Compound  Space group  Method  Result
triclinic HgAl₂Te₃S  P1  ML-r2SCAN+rVV10  estimated band gap with spin-orbit coupling 1.42 eV
La2AgSi5  I4/mmm  ML-r2SCAN  absorption of a small sphere in water (700 to 1350 nm) 4.03 μm²/μm³
orthorhombic RaY₂S₄ (radium yttrium sulfide)  Pnma  ML-r2SCAN + spin-orbit coupling  valence spin splitting 0.00 meV
hexagonal In₂TeS  P6̄m2  ML-r2SCAN+rVV10 and r2SCAN  largest longitudinal d 1.0 pC/N